Learned estimates of DFT results for materials that may not exist (not calculations)

Calculations on As6BaO24Sn4 (No. 83) with ML-DFT (r2SCAN) yield an electronic permittivity of 3.12.
Calculations on Ir3Pa2S18SnU3 (No. 2) with ML-hybrid DFT (HSE06) yield an electronic permittivity of 8.9.
With ML-hybrid DFT (HSE06), we obtain for AlBLi2O4 (No. 10) an electronic permittivity of 2.87.
With ML-DFT (r2SCAN), we obtain for ordered Zn0.25Hg0.75S (No. 115) an electronic permittivity by r2SCAN of 8.7.
Calculations on Ba9Ca3Mg4O16 (No. 9) with ML-DFT (r2SCAN) yield an electronic permittivity of 3.74.
Calculations on O35Pb9V8W (No. 4) with ML-hybrid DFT (HSE06) yield an electronic permittivity of 4.71.
With ML-hybrid DFT (HSE06), we obtain for FeO6PaTc (No. 163) an electronic permittivity of 5.96.
Calculations on SrGaO(BO3) (Pnma) with ML-DFT (r2SCAN) yield an electronic permittivity of 2.94.